Surrogate-model predictions for real and hypothetical materials.

Formula  Space group  Case  Functional  Result
Tb$_6$RuPo$_2$  Pmc2$_1$  (010) surface plane  ML-r²SCAN+rVV10  work function Φ 3.27 eV
Hf2SeS3  C2/m  (100) surface, from the bulk band edges  ML-r²SCAN+rVV10  ionization potential 6.30 eV